A fitted model's guesses for materials that may not exist

Crystal, Space group, Functional, ħω_p [eV]
LaSn4HgPd2Pb, #12, ML-r²SCAN, 3.85
FeAlGe2, #64, ML-r²SCAN, 2.76